This document contains no calculations or measurements, only machine-learned estimates of what each named method would give. Some random noise has been added.

Within surrogate HSE06, the capture energy (drop in energy on adding one neutral interstitial to the neutral cluster) for the Au_i defect attached to a cluster of two Be substituted next to a vacancy in silicon comes to 4.6 eV.
The predicted defect-pair binding energy (all species neutral, positive for attraction) for Si2N2O containing the Ca_N substitutional defect and a single Hf interstitial as nearest neighbours, using surrogate HSE06, is about 3.5 eV.
For lithium niobate-type LiTaO3(10-10) covered first with 2.8 atoms/nm² of B and then with Au(001) (remark: not checked against measurements), the relaxed interfacial work of separation expected from surrogate r2SCAN is 0.4 J/m².
For a system consisting of ZnTe with C occupying one Te site sitting right next to the N_i defect, the surrogate HSE06 binding energy (cost of moving the two defects far apart, all species neutral) is 3.7 eV.
The relaxed work of separation (cost per unit area of detaching the film, with the impurity on the more favourable face) that surrogate r2SCAN+rVV10 assigns to Tl(0001) on molybdenum disilicide-type MoSi2(101) with 13.8 atoms of Cl per square nanometre where the two meet (remark: this method has passed no lab check, and failed one on pairs that react) is about 0.9 J/m².
For a vacancy with two Si and two N on neighbouring lattice sites in Ge, the cluster binding energy (isolated neutral vacancy and dopants minus the neutral cluster) expected from surrogate HSE06 is 3.3 eV.
Within surrogate r2SCAN, the interface segregation energy (lowest-energy interface site minus semiconductor bulk site) for one Co atom in an interstitial position at the boundary between Si(001) and a film of amorphous Zr0.6Tm0.4O1.54N0.17 (remark: an idealized interface; a learned potential made the glass) comes to -2.43 eV.
Next is the RuAl(110)/NiGe(011) (MnP structure) boundary decorated with 8.4e14 B atoms per square centimetre (remark: this method has passed no lab check, and failed one on pairs that react), where surrogate r2SCAN+rVV10 puts the work of separation (relaxed separated slabs minus the joined interface, per unit area, with the impurity on its preferred side) at 3.1 J/m2.
This section concerns a single MgV defect in silicon with interstitial Cr attached (remark: all defects neutral), whose incremental interstitial binding energy in surrogate HSE06 is about 2.8 eV.
